Predictions of a model fitted to DFT for known or invented materials (not calculations)

We ran ML-r²SCAN on a dilute Ru solute in copper (Pm-3n, cubic) and found that its dissolution energy from the elemental solute is 0.89 eV.

We ran ML-r²SCAN on a dilute Cu solute in face-centered cubic rhenium and found that its dissolution energy from the elemental solute is 0.67 eV.

We ran ML-r2SCAN+rVV10 on a dilute Rh solute in germanium (C2/m, monoclinic) and found that its dissolution energy from the elemental solute is -0.08 eV.

When a dilute Co solute in Ag (P63/mmc) is calculated with ML-r²SCAN, the dissolution energy from the elemental solute is 1.17 eV.